Calculated results with some random noise added

approximate DFT-HSE06 run on monoclinic hafnium oxide, fluorine replacing oxygen next to a hafnium-site vacancy (remark: the host may rearrange around F_O–v_Hf(-1)) finished: transition level above valence band (-1/-3) = 1.99 eV
approximate DFT-HSE06 run on alpha-quartz silica, germanium replacing silicon next to sulfur replacing oxygen (remark: the host may rearrange around Ge_Si–S_O(-2)) finished: binding energy (positive if they attract) (Fermi level at the conduction band's bottom) = 1.8 eV